Machine-learning estimates, not calculations

## alpha-quartz silicon dioxide, vacancy–K complex (Va<sub>O</sub>–K<sub>i</sub>)
surrogate DFT-HSE06 results
remark: shallow levels aren't counted
ε(0/+) − E<sub>v</sub>: 6.05 eV

## c-elemental silicon, C–Cl complex (C<sub>i</sub>–Cl<sub>i</sub>)
ML-predicted DFT-HSE06 results
E<sub>bind</sub> for (C<sub>i</sub>–Cl<sub>i</sub>)′ from C<sub>i</sub>′ + Cl<sub>i</sub><sup>×</sup> (positive = bound): 2.23 eV

## monoclinic gallia, Be–O complex (Be<sub>Ga</sub>–O<sub>i</sub>)
ML-estimated DFT-HSE06 results
remark: shallow levels aren't counted
ε(+/2+) − E<sub>v</sub>: 0.53 eV

## zinc-blende gallium(III) phosphide (space group F-43m), diffusion of P-site C via P vacancies, neutral
ML-estimated DFT-HSE06 results
migration barrier: 2.68 eV

## rhombohedral lanthanum aluminum oxide, As–Mo complex (As<sub>La</sub>–Mo<sub>La</sub>)
estimated DFT-HSE06 results
remark: shallow levels aren't counted
ε(0/+) − E<sub>v</sub>: 3.46 eV

## magnesia (MgO) (space group Fm-3m), Mn–Na complex (Mn<sub>Mg</sub>–Na<sub>Mg</sub>)
ML-DFT-HSE06 results
E<sub>bind</sub> for (Mn<sub>Mg</sub>–Na<sub>Mg</sub>)<sup>••</sup> from Mn<sub>Mg</sub><sup>•••</sup> + Na<sub>Mg</sub>′ (positive = bound): 1.27 eV

## cubic BAs (space group F-43m), C on As's site next to Cu on B's site
ML-predicted DFT-HSE06 results
E<sub>bind</sub> for (C<sub>As</sub>–Cu<sub>B</sub>)<sup>×</sup> from C<sub>As</sub>′ + Cu<sub>B</sub><sup>•</sup> (positive = bound): 1.05 eV

## bixbyite yttrium(III) oxide, Ti–Fe complex (Ti<sub>Y</sub>–Fe<sub>i</sub>)
ML-estimated DFT-HSE06 results
E<sub>bind</sub> for E<sub>F</sub> = E<sub>v</sub> + E<sub>g</sub>/2 (positive = bound): 0.16 eV

## alpha-germanium, S–Te complex (S<sub>Ge</sub>–Te<sub>Ge</sub>)
estimated DFT-HSE06 results
E<sub>bind</sub> for p-type limit, E<sub>F</sub> = E<sub>v</sub> (positive = bound): 0.72 eV

## rock-salt tantalum monocarbide (space group Fm-3m), diffusion of C-site Zr via C vacancies
estimated DFT-r2SCAN results
migration barrier: 4.2 eV

## Sc2O3 (space group Ia-3), Ta migration by the interstitial mechanism, bixbyite, charge +5
ML-predicted DFT-HSE06 results
migration barrier: 2.31 eV

## beta-trisilicon tetranitride (space group P6<sub>3</sub>/m), Be–Cr complex (Be<sub>Si</sub>–Cr<sub>i</sub>)
estimated DFT-HSE06 results
remark: shallow levels aren't counted
ε(-/0) − E<sub>v</sub>: 2.84 eV

## tetragonal strontium titanium oxide (space group I4/mcm), Ni diffusing interstitially, +2 charge state
ML-predicted DFT-r2SCAN results
migration barrier: 1.97 eV

## B4 zinc(II) oxide, Mn–Zr complex (Mn<sub>Zn</sub>–Zr<sub>Zn</sub>)
surrogate DFT-HSE06 results
E<sub>bind</sub> for (Mn<sub>Zn</sub>–Zr<sub>Zn</sub>)<sup>•••</sup> from Mn<sub>Zn</sub><sup>•</sup> + Zr<sub>Zn</sub><sup>••</sup> (positive = bound): -0.67 eV

## rutile stannic oxide, In–Mn complex (In<sub>Sn</sub>–Mn<sub>i</sub>)
ML-predicted DFT-HSE06 results
E<sub>bind</sub> for (In<sub>Sn</sub>–Mn<sub>i</sub>)<sup>•</sup> from In<sub>Sn</sub>′ + Mn<sub>i</sub><sup>••</sup> (positive = bound): 1.24 eV

## Y3Al5O12 (space group Ia-3d), As migration by the vacancy mechanism, garnet, on O's site, paired with a vacancy of O, charge +1
surrogate DFT-r2SCAN results
migration barrier: 2.22 eV

## baddeleyite-type hafnium dioxide, Si–Cr complex (Si<sub>Hf</sub>–Cr<sub>i</sub>)
ML-predicted DFT-HSE06 results
remark: shallow levels aren't counted
ε(+/2+) − E<sub>v</sub>: 2.95 eV

## zircon (ZrSiO<sub>4</sub>), C–Y complex (C<sub>O</sub>–Y<sub>Zr</sub>)
ML-DFT-HSE06 results
remark: shallow levels aren't counted
ε(2+/3+) − E<sub>v</sub>: 2.75 eV

## wurtzite gallium(III) nitride, As–Ga complex (As<sub>Ga</sub>–Ga<sub>N</sub>)
ML-DFT-HSE06 results
remark: shallow levels aren't counted
ε(+/2+) − E<sub>v</sub>: 1.3 eV

## zinc-blende gallium(III) antimonide, Hf–Sc complex (Hf<sub>Ga</sub>–Sc<sub>Ga</sub>)
estimated DFT-HSE06 results
E<sub>bind</sub> for n-type limit, E<sub>F</sub> = E<sub>c</sub> (positive = bound): 0.04 eV

## diamond-cubic carbon (space group Fd-3m), diffusion of C-site Nb via C vacancies, -2 charge state
ML-DFT-r2SCAN results
migration barrier: 8 eV

## ZnS (space group F-43m), Ga migration by the interstitial mechanism, zinc-blende, charge +1
surrogate DFT-r2SCAN results
migration barrier: 1 eV

## 4H-SiC (space group P63mc), Ga on C's site next to S on Si's site
ML-DFT-HSE06 results
E<sub>bind</sub> for (Ga<sub>C</sub>–S<sub>Si</sub>)<sup>×</sup> from Ga<sub>C</sub>′ + S<sub>Si</sub><sup>•</sup> (positive = bound): 1.72 eV

## Cu (space group Fm-3m), Ca migration by the vacancy mechanism, fcc, on Cu's site, paired with a vacancy of Cu
ML-estimated DFT-r2SCAN results
migration barrier: 1.06 eV

## bulk 2H-tungsten(IV) selenide (space group P6<sub>3</sub>/mmc), Ga diffusing interstitially, +1 charge state
ML-estimated DFT-HSE06 results
migration barrier: 1.36 eV

## wurtzite aluminium nitride, Li–Ni complex (Li<sub>Al</sub>–Ni<sub>i</sub>)
ML-estimated DFT-HSE06 results
remark: shallow levels aren't counted
ε(-/0) − E<sub>v</sub>: 2.54 eV

## monoclinic zirconium oxide (space group P2<sub>1</sub>/c), B–Ca complex (B<sub>Zr</sub>–Ca<sub>Zr</sub>)
estimated DFT-HSE06 results
remark: shallow levels aren't counted
ε(3-/-) − E<sub>v</sub>: 1.89 eV

## theta-aluminium oxide, Fe–Li complex (Fe<sub>Al</sub>–Li<sub>Al</sub>)
ML-estimated DFT-HSE06 results
remark: shallow levels aren't counted
ε(+/2+) − E<sub>v</sub>: 0.06 eV

## 2H-tungsten disulphide (space group P6<sub>3</sub>/mmc), Ca–Nb complex (Ca<sub>W</sub>–Nb<sub>W</sub>)
ML-DFT-HSE06 results
E<sub>bind</sub> for (Ca<sub>W</sub>–Nb<sub>W</sub>)′′ from Ca<sub>W</sub>′ + Nb<sub>W</sub>′ (positive = bound): -0.34 eV

## 2H-MoS2 (space group P63/mmc), Hf on Mo's site next to interstitial Li
surrogate DFT-HSE06 results
remark: shallow levels aren't counted
ε(-/0) − E<sub>v</sub>: 0.17 eV

## α-quartz germanium oxide (space group P3<sub>1</sub>21), Sr diffusing interstitially, +2 charge state
surrogate DFT-r2SCAN results
migration barrier: 0.38 eV

## indium gallium zinc oxide (InGaZnO<sub>4</sub>) (space group P2/m), W–F complex (W<sub>In</sub>–F<sub>i</sub>), alloy with ordered site occupancy
ML-predicted DFT-HSE06 results
E<sub>bind</sub> for (W<sub>In</sub>–F<sub>i</sub>)<sup>••</sup> from W<sub>In</sub><sup>•••</sup> + F<sub>i</sub>′ (positive = bound): 1.3 eV